At the ML-HSE06 level, NaZnSn2F11 in C2/m shows a clamped-ion dielectric permittivity ε(∞) of 1.99.
At the ML-r²SCAN level, ScNb2InPt2O12 in R3 shows a r2SCAN-calculated ε_inf of 6.61.
At the ML-HSE06 level, calcium titanate (CaTiO3) in R-3 shows a clamped-ion dielectric permittivity ε(∞) of 4.02.
According to ML-HSE06, on the structure from r2SCAN, Tb2YNbO7 in Imma has a clamped-ion dielectric permittivity ε(∞) of 4.22.
At the ML-HSE06 level, K2NiS2 in Cmc2_1 shows a clamped-ion dielectric permittivity ε(∞) of 4.34.
At the ML-r²SCAN level, Ba2RhNbO6 in Fm-3m shows a r2SCAN-calculated ε_inf of 6.60.
At the ML-HSE06 level, V4Ir5P5 in I-4 shows a clamped-ion dielectric permittivity ε(∞) of 21.5.
At the ML-HSE06 level, La2InSbO7 in Imma shows a clamped-ion dielectric permittivity ε(∞) of 3.96.
According to ML-r²SCAN, Na2GaH5 in C2/c has a clamped-ion dielectric permittivity ε(∞) of 2.91.
According to ML-r2SCAN and r2SCAN+rVV10, Ca13Ag7SbAs10 in Cm has a clamped-ion dielectric permittivity ε(∞) of 11.3.
According to ML-HSE06, FrCs2F15 in P2_1 has a clamped-ion dielectric permittivity ε(∞) of 2.37.
According to ML-PBEsol+U, SrCa2CoF8 in P2/m has a clamped-ion dielectric permittivity ε(∞) of 2.42.
At the ML-r2SCAN and r2SCAN+rVV10 level, Sr2GaGe2Se2S5 in P-1 shows a clamped-ion dielectric permittivity ε(∞) of 5.38.
At the ML-r2SCANh level, AcSbS3 in P2_1/c shows a clamped-ion dielectric permittivity ε(∞) of 6.13.
At the ML-HSE06 level, Ga16SiPtO28 in Ama2 shows a clamped-ion dielectric permittivity ε(∞) of 3.43.
At the ML-HSE06, on the structure from r2SCAN level, Cr2VBO6 in P2_1/c shows a HSE06 electronic dielectric constant of 4.78.